Every entry in this file is a machine-learned estimate of what the listed functional would return, not a calculated or measured result. Some random noise has been added.

The short answer is that the ML-predicted r2SCAN work of separation for Sn-ended Zr2SnC(0001) (211 MAX structure) coated with Al3Sc(111), with 6.3e14 S atoms per square centimetre at the boundary (remark: not checked against measurements) is 0.19 J/m2.
ML-predicted r2SCAN+rVV10 predicts the impurity-modified work of separation for the Sb(0001)/AlN(11-20) (wurtzite structure) interface after the addition of F impurities at 8.4e14 cm⁻² (remark: this method failed its lab check) to be 0.8 J/m².
For the In(101)/baddeleyite-type ZrO2(001) boundary decorated with Cl impurities at 1.4e15 cm⁻² (remark: not checked against measurements), the work of separation expected from ML-predicted r2SCAN is 0.2 J/m2.
Note on an interface holding H impurities at 6.4e14 cm⁻² between Pt(111) and RuO2(110) (rutile structure) (remark: not checked against measurements): work of separation with ML-predicted r2SCAN is about 1.00 J/m2.
Based on ML-predicted r2SCAN, the relaxed work of separation (cost per unit area of detaching the film, with the impurity on the more favourable face) for Os(0001)/Fe2P-type Pd2Si(11-21) with Cl impurities at 3.8e14 cm⁻² between film and substrate (remark: not checked against measurements) is estimated at 1.2 J/m2.
The ML-predicted r2SCAN+rVV10 result for the work of separation (relaxed separated slabs minus the joined interface, per unit area, with the impurity on its preferred side) of an overlayer of Pt(001) on O-ended delafossite-type PdCoO2(0001) with 8.5 atoms of H per square nanometre at the buried interface (remark: this method has passed no lab check, and failed one on pairs that react) is about 1.2 J/m².
What does ML-predicted r2SCAN give for the relaxed work of separation (impurity left on the energetically preferred surface) of Ni(111) on rock salt-type ZrN(110) with a sheet density of 1.2e15 O atoms per cm² between them (remark: not checked against measurements)? about 1.0 J/m2.
ML-predicted r2SCAN+rVV10 predicts the impurity-modified work of separation for TiAl(101) on delafossite-type PtCoO2(01-12) with N at 2.2 atoms per nm² trapped beneath the film (remark: this method has passed no lab check, and failed one on pairs that react) to be 3.5 J/m².
The ML-predicted r2SCAN+rVV10 number for the interfacial work of separation of Co(0001)/Y2SiO5(-111) (X2 oxyorthosilicate structure) with F at 0.62 monolayer coverage between film and substrate (remark: this method failed a lab check: a work of adhesion's change between two substrates) is 1.1 J/m².
Turning to Re(0001) deposited over F at an areal density of 13.5 nm^-2 on YVO4(100) (zircon structure) (remark: this method failed a lab check: a work of adhesion's change between two substrates), the ML-predicted r2SCAN+rVV10 work of separation (relaxed, with the impurity staying on whichever surface gives the lower energy) amounts to 0.43 J/m².
Here the relaxed interfacial work of separation for Sn(100) on W5Si3-type Mo5Si3(101) with a sheet density of 1.1e15 B atoms per cm² where the two meet (remark: this method has passed no lab check, and failed one on pairs that react) is given by ML-predicted r2SCAN+rVV10 as 1.4 J/m².
ML-predicted r2SCAN+rVV10 | the Ga(010)/Y2O3(110) (bixbyite structure) junction incorporating 8.8 atoms/nm² of Zr (remark: this method failed a lab check: a work of adhesion's change between two substrates) | relaxed separation energy per unit area | 1.7 J/m2
The work of separation obtained with ML-predicted r2SCAN+rVV10 for the Ru(0001)-on-BaSO4(100) (baryte structure) interface carrying 1.0e15 F atoms per square centimetre (remark: this method failed a lab check: a work of adhesion's change between two substrates) is 0.86 J/m².
The relaxed interfacial work of separation obtained with ML-predicted r2SCAN for the Bi(0001)/Mo-ended cubic perovskite-type SrMoO3(001) interface with 6.4 atoms/nm² of Cl (remark: not checked against measurements) is 0.4 J/m².
